Estimated by a model fitted to DFT

Task: estimate the estimated HSE06 result for a defect pair of a sodium interstitial and a tantalum substitutional on hafnium in ferroelectric orthorhombic HfO2 (remark: shallow levels aren't counted).
Answer: transition level above valence band (-2/-3) 5.24 eV